None of the values below was calculated or measured; each is a machine-learned estimate of what the named method would yield. Some random noise has been added.

Within the ML-predicted HSE06 approximation, the pair binding energy for the first-neighbour pair formed by a single Nb atom replacing Ge and the Mo interstitial in Ge (Fd-3m) (remark: all defects neutral) takes the value 2.1 eV.
Based on ML-predicted HSE06, the pair binding energy (neutral charge states, negative if unbound) for a pair of adjacent defects in Si (Fd-3m) comprising the Co_Si substitutional defect and Al on a host lattice site is estimated at 0.0 eV.
Evaluating the neutral-interstitial binding energy for the C interstitial attached to a vacant site bordered by four Sn in substitutional positions in Ge with ML-predicted HSE06 gives about 3.99 eV.
In the case of a complex of a single O interstitial and one Se atom in place of a host Ge atom at nearest-neighbour separation in Ge (Fd-3m), the binding energy (neutral pair relative to its separate neutral parts, positive if bound) from ML-predicted HSE06 is 0.4 eV.
Using ML-predicted HSE06, we find that the pair binding energy (neutral charge states, negative if unbound) for substitutional vanadium on the Ge site with H substituting for Ge as its nearest neighbour in Ge (Fd-3m) is 1.8 eV.
In this work, the neutral binding energy (referenced to the two isolated neutral defects, positive if pairing is favoured) for the first-neighbour pair formed by one Be atom in place of a host Si atom and a single H atom replacing Si in Si (Fd-3m) at the ML-predicted HSE06 level is 1.8 eV.
Note that the ML-predicted HSE06 binding energy of the added interstitial for a single SV defect in Ge (Fd-3m) after capturing interstitial H (remark: all defects neutral) is 2.04 eV.
ML-predicted HSE06 predicts the overall cluster binding energy (all species neutral, positive when more stable than the fully separated parts) for the Sb3CV cluster in Si to be 5.1 eV.
The ML-predicted HSE06 prediction for the defect-pair binding energy (all species neutral, positive for attraction) of interstitial Pd in the first coordination shell of an empty Si lattice site in SiGe is 2.7 eV.
In ML-predicted HSE06, the binding energy associated with one Ni atom in an interstitial position and Fe at a site normally held by Si in adjacent positions in the Si lattice (remark: all defects neutral) is about 1.40 eV.
This section concerns a cluster of one Se and two Sn substituted next to a vacancy in Ge, whose total complex binding energy (summed formation energies of the neutral constituents minus that of the neutral cluster) in ML-predicted HSE06 is 3.3 eV.
